At the ML-r²SCAN level, BaSrZn2Al2 (P-3m1) shows a formation energy of -0.27 eV/atom.
At the ML-r2SCAN+rVV10 with HSE06 band edges level, an Al vacancy in Al8As7Sb (F-43m) (optimal growth conditions for forming the defect) (remark: further charges may be stable) shows a formation energy with Fermi level in mid gap of 3.02 eV.
According to ML-r2SCAN+U, Ca2NiWO6 (I4/m) (remark: without LO-TO splitting) has a highest zone-center phonon of 845 cm-1.
At the ML-r2SCAN+rVV10 level, MgCuAl (Imma) shows a shear modulus of 64 GPa.